Surrogate-model predictions

Fm-3m PrH2(111)/P63/mmc AuSn(10-10); ML-r²SCAN+rVV10; work per unit area to separate the interface into two free surfaces: 1.4 J/m2
R-3c Ba3W2O9(11-20)/P42/mnm SnO2(101); ML-r²SCAN+rVV10; work per unit area to separate the interface into two free surfaces: 0.9 J/m2
P63/mmc PtSn(10-11)/Pm-3m NbRh3(100); ML-r²SCAN+rVV10; work per unit area to separate the interface into two free surfaces: 3.6 J/m2
Fm-3m YSe(100) on Fd-3m CoAl2O4(100); ML-r²SCAN+rVV10 (remark: this method failed a lab check: work of separation); work per unit area to separate the interface into two free surfaces: 2.6 J/m2
Pm-3m Ti3AlC(100)/P63/mmc V2AlC(0001); ML-r²SCAN+rVV10; work per unit area to separate the interface into two free surfaces: 4.7 J/m2
P63/mmc Zn(0001) on Fm-3m Ir(111); ML-r²SCAN+rVV10; work per unit area to separate the interface into two free surfaces: 4.2 J/m2
Fm-3m Ir(110) on Fm-3m NaI(100); ML-r²SCAN+rVV10 (remark: this method failed a lab check: work of separation); work per unit area to separate the interface into two free surfaces: 0.8 J/m2
R-3m RbLaO2(10-14)/R-3m TlSbTe2(0001); ML-r²SCAN+rVV10; work per unit area to separate the interface into two free surfaces: 0.3 J/m2
Pnma Ca2GeO4(100) on Pmn21 AgCd2GaS4(110); ML-r²SCAN+rVV10; work per unit area to separate the interface into two free surfaces: 0.6 J/m2
Pm-3m VTc(110)/Pm-3m ScAl3(110); ML-r²SCAN+rVV10; work per unit area to separate the interface into two free surfaces: 4.2 J/m2
Pnma IrGe(001)/P42/mnm MoO2(100); ML-r²SCAN+rVV10; work per unit area to separate the interface into two free surfaces: 1 J/m2
Rh(111) on Sr-ended SrSnO3(010) (orthorhombic perovskite structure); ML-r²SCAN+rVV10 (remark: this method failed a lab check: a work of adhesion's change between two substrates); reversible work per unit area to separate the interface into two free surfaces: 1.1 J/m2
P63/mmc Ta3AlC2(0001)/Pmmn RuB2(100); ML-r²SCAN+rVV10; work per unit area to separate the interface into two free surfaces: 5.1 J/m2
Fm-3m Co2MnGa(110)/Im-3m Cr(110); ML-r²SCAN+rVV10; work per unit area to separate the interface into two free surfaces: 4.9 J/m2
P42/mnm IrO2(100)/Pnnm NiSb2(010); ML-r²SCAN+rVV10; work per unit area to separate the interface into two free surfaces: 1.7 J/m2
P6/mmm LaCu2(0001)/I4/mcm CuAl2(110); ML-r²SCAN+rVV10; work per unit area to separate the interface into two free surfaces: 2.7 J/m2
Sr-terminated orthorhombic perovskite-type SrSnO3(010)–Ag(001) interface; ML-r²SCAN+rVV10 (remark: this method failed a lab check: a work of adhesion's change between two substrates); reversible work per unit area to separate the interface into two free surfaces: 0.8 J/m2
lithium niobate-type LiNbO3(11−20)–Os(0001) interface; ML-r²SCAN+rVV10 (remark: this method failed a lab check: a work of adhesion's change between two substrates); reversible work per unit area to separate the interface into two free surfaces: 1.5 J/m2
P63/mcm Y5Si3(10-10) on R-3m PdCoO2(01-12); ML-r²SCAN+rVV10; work per unit area to separate the interface into two free surfaces: 3.3 J/m2
Imm2 Cu2SnTe3(121)/Pm-3n Cr3Si(110); ML-r²SCAN+rVV10; work per unit area to separate the interface into two free surfaces: 3.5 J/m2
P-31c Ti3O(10-10)/R-3c Ni3C(01-12); ML-r²SCAN+rVV10; work per unit area to separate the interface into two free surfaces: 5 J/m2
R-3m PtCoO2(01-12) on Cmcm SrSn(010); ML-r²SCAN+rVV10; work per unit area to separate the interface into two free surfaces: 1.5 J/m2
P63mc BeO(11-20) on I-42d AgGaS2(101); ML-r²SCAN+rVV10; work per unit area to separate the interface into two free surfaces: 0.4 J/m2
Fddd TiGe2(111)/Pm-3n Mo3Si(100); ML-r²SCAN+rVV10; work per unit area to separate the interface into two free surfaces: 3.7 J/m2